Estimates, from a fitted model

For each compound: ML-estimated isotropic shear modulus [GPa]; ML-estimated incompressibility [gigapascals]; ML-estimated thermal conductivity κ [W/(cm K)]; ML-estimated elastic modulus [GPa]
Ge₂Y: 32.5, 76, 0.143, 86
Ga₂Se₇SrY₂: 23.2, 46.4, 0.0077, 61
triclinic C₆Fe₂O₆S (P1̄): 13.1, 26.2, 0.0431, 33.4
tetragonal FePt₀.₉₈Pd₀.₀₂ (P4/mmm): 92, 217, 0.69, 236
CsBaF3: 16.1, 36.6, 0.0155, 42.0
Ho₀.₄Dy₀.₆Si₁.₆₇: 58, 92, 0.140, 143
ScMoRh: 64, 179, 0.309, 178
AlO₃Rh: 122, 241, 0.125, 313
CrNiRh: 96, 199, 0.293, 251
O₀.₀₃Sb₀.₉₇: 21.7, 41.0, 0.121, 58
Gd2PbGa2O7: 57, 133, 0.0187, 145
GeZn₂: 36.2, 71, 0.214, 91
Ni₄P₂.₇Sn₉.₃: 41.3, 95, 0.282, 110
cubic MoNbNi (Im3̄m): 87, 233, 0.194, 244
BrCrCuO₃: 23.4, 41.0, 0.0288, 58
tetragonal BW₄ (P4/nmm): 163, 357, 0.310, 412